These calculated values have been blurred a little, so none is exact.

For reference, the approximate r²SCAN upper limit on E_mig for 3D diffusion for migration of the Ca_Ga–V_Ga pair in β-Ga2O3 (#12, 4- charge state) (remark: The guest and the vacancy have formal charges of one sign, so they may repel, and be kept together only by the definition; In r2SCAN a form with the empty site further from the guest, or the host further rearranged, lies up to 0.5 eV below the lowest compact form; The r2SCAN search in 90 sites also met a path whose top is at only about 1.8 eV) is about 2.80 eV.
Property: work of adhesion W_adh for rigid separation; system: the Y(0001)/GaS monolayer junction (remark: the sheet didn't stay whole); approximate r2SCAN+rVV10 value: about 5.26 J m⁻².
Turning to the Hf_Ga-Zn_Ga complex in beta-Ga2O3 (#12), the approximate HSE pair binding energy (Hf_Ga^+ + Zn_Ga^- ⇌ (Hf_Ga–Zn_Ga)^0, positive = bound) amounts to 0.81 eV.
According to approximate r²SCAN, the work of adhesion Wad for rigid separation for the crystalline Zr3AlN4/a-Al2O3 interface (remark: a learned potential made the glass) equals about 1.98 J m⁻².
Our approximate r²SCAN estimate of the segregation energy from bulk GaSb for InAs on (001) GaSb with Al substitution for Ga at the interface (0.66×10¹⁴ per cm²) is -0.08 eV.
If you need the pair binding energy (neutral pair from neutral constituents, positive = bound) for the Mn_Ga-Sc_Ga complex in GaN, approximate HSE gives -0.36 eV.
Going by approximate HSE, the segregation energy from bulk Ge for an interstitial copper impurity at the film-substrate interface of GaAs on Ge(001) (1.55×10¹⁴ per cm²) (remark: another sort of site lies lower) should be about -0.1 eV.
As for substitutional B on Ge or Si sites at the Ge/Si(111) interface (1.95×10¹⁴ per cm²), the segregation energy from bulk Si with approximate r²SCAN comes out at about -0.47 eV.
Applied to the Y_Sn-V_O complex in romarchite (SnO) (remark: Y_Sn–v_O(+1) has rearranged away from the named sites; Y_Sn–v_O(-1) has rearranged away from the named sites; at or just beyond a band edge in HSE06), approximate HSE gives the trap depth Ec − Et (+/-) as about 0.1 eV.
We report the approximate r²SCAN two-dimensional migration barrier ΔEm in the (0 1 0) plane (upper limit) for migration of the Ga interstitial in ordered ferroelectric Hf0.5Zr0.5O2 (#7, 3+ charge state) as 2.5 eV.
Entry for C on O's site in rutile SnO2 (P42/mnm): approximate r²SCAN trap level Et − Ev (2+/-) = 1.62 eV.
This section concerns the In_Sn-Na_Sn complex in alpha-SnO (#129), whose metastable trap depth Ec − Et (-/2-) in approximate HSE is 0.30 eV.
When the InP/In0.8125Ga0.1875P heterojunction (substrate: InP(110)) is treated with approximate HSE06 with spin–orbit coupling, the electron barrier from InP into In0.8125Ga0.1875P is about -0.01 eV.
With approximate r²SCAN, the work of adhesion Wad for rigid separation for the crystalline Hf3ZrC4/a-ZrO2 interface, interfacial oxygen 4.5 nm⁻² (remark: a learned potential made the glass) is about 4.37 J m⁻².
The p-type SBH for the LaPd3/CdSe(0001) contact (remark: this method failed its lab check), according to approximate r2SCAN with HSE06 band edges, is about 1.50 eV.
Based on approximate r²SCAN, the [1 0 -1] migration barrier for migration of the Ga_Ti–V_Ti pair in C54 TiSi2 (#70) is estimated at about 4.3 eV.
The upper limit on E_mig for 3D diffusion obtained with approximate r²SCAN for migration of the P interstitial in bulk 2H-WSe2 (#194, 1+ charge state) (remark: r2SCAN's barrier changed by +0.12 eV from the smaller supercell to the larger, so it may not be converged in the cell's size; At the lowest form or the saddle a carrier is only weakly bound, and spreads over much of the supercell) is about 1.72 eV.
Next is P42/mnm TaO2(110) on P63/mmc CrSb(0001), where approximate r2SCAN+rVV10 puts the ideal work of separation (W_sep) at 1.46 J m⁻².
